Rough figures, taken from calculations and perturbed at random

| formula | symmetry | case | functional | remark | result |
|---|---|---|---|---|---|
| SZn | F4̄3m | diffusion of interstitial lithium, zinc-blende, 1+ charge state | approximate DFT-r2SCAN | - | energy barrier for three-dimensional migration 0.49 eV |
| TaN | P-6m2 | F migration by the interstitial mechanism, WC-type | approximate DFT-r2SCAN | In r2SCAN a form with the displaced host atom further from the guest, or the host further rearranged, lies up to 1.2 eV below the lowest compact form | ΔEm ([0 0 1] direction) 3.5 eV |
| BN | P6₃/mmc | vacancy-assisted diffusion of substitutional arsenic on nitrogen sites, hexagonal, 1+ charge state | approximate DFT-r2SCAN | - | energy barrier for migration within the (0 0 1) plane 5.26 eV |
| GeO₂ | P3₁21 | diffusion of interstitial titanium, α-quartz, 4+ charge state | approximate DFT-r2SCAN | - | ΔEm ([0 0 1] direction) 1 eV |
| GaP | F4̄3m | diffusion of interstitial antimony, zinc-blende, 1+ charge state | approximate DFT-r2SCAN | - | energy barrier for three-dimensional migration 1.22 eV |
| Al2O3 | R-3c | Si migration by the vacancy mechanism, corundum, on Al's site, paired with a vacancy of Al, charge -2 | approximate DFT-HSE06 | - | energy barrier for migration within the (0 0 1) plane 2.58 eV |
| Si | Fd3̄m | diffusion of interstitial aluminum, diamond-cubic, 1+ charge state | approximate DFT-HSE06 | - | migration barrier at least along [1 0 1̄] 1.26 eV |
| O₃Sc₂ | Ia3̄ | diffusion of interstitial carbon, bixbyite, 2- charge state | approximate DFT-r2SCAN | - | energy barrier for three-dimensional migration 1.72 eV |